Estimates from a network trained on simulations for materials that may not exist (not first-principles results)

Zn₈PdCo₂ (space group Immm) by ML-r²SCAN → square root of the mean-square Fermi velocity 4.6 ×10⁵ m/s